Output of a DFT surrogate for materials that may not exist.

When Ca$_3$S$_5$Si (I4/mcm) (at 300 K) is calculated with ML-r2SCAN+rVV10, the κ$_{ph}$ with boundary scattering for 100 nm grains is 1.19 W/(m·K).
When As$_3$Mg$_2$PSn (I2$_1$2$_1$2$_1$) (at 300 K) is calculated with ML-r2SCAN+rVV10, the κ$_{ph}$ with boundary scattering for 100 nm grains is 3.00 W/(m·K).
We ran ML-r2SCAN+U on CoSe$_3$Ti (Cc) (at 300 K) and found that its κ$_{ph}$ with boundary scattering for 100 nm grains is 2.32 W/(m·K).
We ran ML-r2SCAN+rVV10 on AgFeGe$_2$In$_4$S$_6$Te$_4$ (P$\bar{1}$) (at 300 K) and found that its κ$_{ph}$ with boundary scattering for 100 nm grains is 0.81 W/(m·K).